Rough figures, taken from calculations and perturbed at random

We ran approximate HSE06 on a complex of a Na_Cd substitution and substitutional phosphorus on the tellurium sublattice in zinc-blende CdTe and found that its binding energy at E_F = mid-gap is -0.14 eV.

When the V_Ga-H_i complex in monoclinic Ga2O3 is calculated with approximate HSE06 (remark: v_Ga–H_i can rearrange into a lower defect; v_Ga can rearrange into a lower defect), the binding energy (positive if they attract) (between neutral defects) is 3.88 eV.

We ran approximate HSE06 on interstitial fluorine next to a H_i interstitial in bixbyite In2O3 (Ia-3) (remark: F_i can rearrange into a lower defect) and found that its complex binding energy for total charge 0 is 1.27 eV.

When Sn(i)(0) in monoclinic ZrO2 is calculated with approximate HSE06, the rate-limiting migration barrier (along [1 0 1]) is 2.45 eV.

We ran approximate HSE06 on interstitial Fe beside an Al atom occupying a Si site in silicon and found that its reaction energy gain for Al_Si(-1) + Fe_i(+1) + h⁺ → Al_Si–Fe_i(+1) is 0.63 eV.

When S_P with a neighbouring V_P in charge state -2 in GaP (zinc-blende) is calculated with approximate r2SCAN, the migration barrier (in all three dimensions) is 2.89 eV.

We ran approximate HSE06 on Ge on Si's site next to N on O's site in α-quartz SiO2 and found that its transition level above valence band (+1/0) is 1.18 eV.

When the Si_Ge substitutional defect directly beside one H atom in an interstitial position in Ge-I is calculated with approximate HSE06, the equilibrium binding energy at the valence band's top is 0.08 eV.

We ran approximate HSE06 on a nearest-neighbor pair of titanium at a silicon site and gallium at a silicon site in 4H-SiC and found that its fixed-charge binding energy for Ga_Si(-1) + Ti_Si(0) → Ga_Si–Ti_Si(-1) is 0.29 eV.

When Al on interstitial sites, q = +1 in WSe2 (bulk 2H) is calculated with approximate r2SCAN, the migration barrier (within the (0 0 1) plane) is 1.87 eV.

When vanadium hopping between interstitial positions in GaSb (q=+2, unpaired electrons: 3) is calculated with approximate r²SCAN, the migration barrier in all three dimensions is 1.04 eV.

We ran approximate HSE06 on a complex of Al at a Ga site and the N vacancy in hexagonal GaN and found that its energy lowering upon pairing, Al_Ga(0) + v_N(0) → Al_Ga–v_N(0) is -0.2 eV.